# Predictions of a model fitted to DFT for possibly hypothetical materials

[ML-DFT-r2SCAN] triclinic Cs₅KO₇Ti₂ (P1̄): ε∞ (r2SCAN) = 3.03
[ML-DFT-HSE06] orthorhombic AuN₂P (Fdd2): estimated E_gap = 2.19 eV
[ML-DFT-r2SCAN] amorphous SiO2/HfO2 with an oxide layer of 50% Ce and 50% Gd, at 10.9×10¹⁴ cations/cm² (remark: a learned potential made the glass; this method failed a lab check; the HfO2 is largely crystalline): threshold voltage shift = -0.475 V
[ML-DFT-r2SCAN] amorphous Mg57Ta29Cu14 (remark: a learned potential made the glass): mass density (ρ) = 6.33 g cm⁻³
[ML-DFT-r2SCAN] Ge30.5B3.4O66.1 glass (remark: a learned potential made the glass): total dielectric constant (electronic + ionic) = 5.42
[ML-r²SCAN+rVV10] FeB-type TiB(210)–CuZn(110) interface (remark: this method failed a lab check): interfacial work of separation = 3.32 J/m2
[ML-DFT-r2SCAN] Fr2La3TaF16 (I41/amd), (106) surface, from the bulk band edges: ionization energy = 8.57 eV
[an ML model of the study of adsorption in HSE06+D4 (starting from r²SCAN+rVV10's structures)] (201̄)-oriented monoclinic IrPt₆Zn surface (C2/m): oxygen adsorption energy E_ads at the HSE06-D4 level = 1.02 eV